NaAgCdSe<sub>2</sub> [P3m1] / ML-r2SCAN+rVV10, without spin-orbit coupling, over all directions / effective mass of electrons: 0.109 mₑ
SrBeB<sub>4</sub>H<sub>26</sub>C<sub>3</sub>N<sub>3</sub> [P1] / ML-r2SCAN+rVV10 / effective mass of electrons: 1.76 mₑ
C3H8CaNO7P [C2, monoclinic] / ML-r2SCAN+rVV10 / effective mass of electrons: 6.7 mₑ
Ag2Zn2SiO5 [Cmcm] / ML-r2SCAN / effective mass of electrons: 0.39 mₑ
NaLiSrS<sub>2</sub> [P3m1] / ML-r2SCAN+rVV10 / effective mass of electrons: 0.54 mₑ
K<sub>2</sub>SnBr<sub>4</sub> [C2/m] / ML-r2SCAN+rVV10 / effective mass of electrons: 0.63 mₑ
Ta<sub>4</sub>Nb<sub>2</sub>Cr<sub>3</sub>O<sub>18</sub> [P1] / ML-r2SCAN+U / effective mass of electrons: 3.2 mₑ
K<sub>2</sub>AuAsS<sub>4</sub> [P2<sub>1</sub>/m] / ML-r2SCAN+rVV10 / effective mass of electrons: 0.48 mₑ